Crystal	Symmetry	System	Functional	Formation energy E_f [eV]
Mg2Rh5AlGe2 (magnesium rhodium aluminum germanide)	C2221, orthorhombic	neutral Ge vacancy, Ge-rich	ML-DFT (r2SCAN)	2.25
Ho5Cr2O12 (holmium chromium oxide)	C2, monoclinic	neutral Cr vacancy, Cr-rich	ML-r2SCAN+U	9.38